Neural-network predictions (not calculations):

Calculations on Hf and Ti on each other's sites in HfTiH2 (I41/amd) (charge: 0) with ML-DFT (r2SCAN) yield an antisite pair formation energy (nearby sites) of 0.2 eV.